Approximate values from a learned model.

ML-r2SCAN predicts that Nb3Pt/AlGaAs2(001) has an interface energy E_int of 0.83 J m⁻².

ML-r2SCAN gives TaMoN/ZnO(10-10) an interface energy E_int of -1.37 J m⁻².

ML-r2SCAN gives PtGe2 on diamond(110) an interface energy E_int of 4.08 J m⁻².

ML-r2SCAN predicts that ScRe2/6H-SiC(000-1) has an interface energy E_int of 0.94 J m⁻².